largely disordered PtZr/hafnium oxide stack
functional: ML-r2SCAN
remark: a learned potential made the glass; this method failed a lab check
metal gate effective work function: 3.67 eV

C12H19BiV2O4S (space group Pc)
functional: ML-r2SCAN+rVV10
CBM effective mass: 14.2 m₀

Al3CaN (space group Pnma, orthorhombic), V_N^×, at the N-rich extreme
functional: ML-r2SCAN
E_form: 3.46 eV

amorphous Ge34Ga13Te27Se26
functional: ML-r2SCAN
remark: a learned potential made the glass
static relative permittivity: 21.5